| Compound | Symmetry | Functional | Result |
|---|---|---|---|
| trigonal CrMnGaC | P-3m1 | ML-r2SCAN | ρ_calc 6.90 g/cm3 |
| cubic BaLa₂Se₄ | F-43m | ML-r2SCAN+rVV10 and r2SCAN | maximum e_33 over all directions 0.25 C/m² |